Task: estimate the ML-r²SCAN+rVV10 result for Mg (10-10)/ML WSSe (S side down).
Answer: unrelaxed work of separation 0.56 J/m²

Task: estimate the ML-r²SCAN+rVV10 result for IrO2 (110)/ML HfSe2.
Answer: unrelaxed work of separation 0.39 J/m²

Task: estimate the ML-r²SCAN+rVV10 result for Mo (111)/ML SnSe2.
Answer: unrelaxed work of separation 6.47 J/m²

Q: What does ML-r²SCAN+rVV10 give for V (110)/ML ZrSe2?
A: The unrelaxed work of separation is 2.50 J/m².

Task: estimate the ML-r²SCAN+rVV10 result for Ir (111)/ML antimonene.
Answer: unrelaxed work of separation 1.92 J/m²

Q: What does ML-r²SCAN+rVV10 give for ZrN (100)/ML GaSe?
A: The unrelaxed work of separation is 1.21 J/m².

Q: What does ML-r²SCAN+rVV10 give for monolayer PtSe2 on Ag(110)?
A: The unrelaxed work of separation is 0.93 J/m².

Q: What does ML-r²SCAN+rVV10 give for Ga (010)/ML PdSe2?
A: The unrelaxed work of separation is 2.38 J/m².

Task: estimate the ML-r²SCAN+rVV10 result for Zn (10-10)/ML PbI2.
Answer: unrelaxed work of separation 0.25 J/m²

Q: What does ML-r²SCAN+rVV10 give for monolayer SnSe2 on PtTe?
A: The unrelaxed work of separation is 0.31 J/m².

Q: What does ML-r²SCAN+rVV10 give for CuZn (110)/ML PdSe2?
A: The unrelaxed work of separation is 1.86 J/m².

Task: estimate the ML-r²SCAN+rVV10 result for Mg (10-10)/ML MoSe2.
Answer: unrelaxed work of separation 0.55 J/m²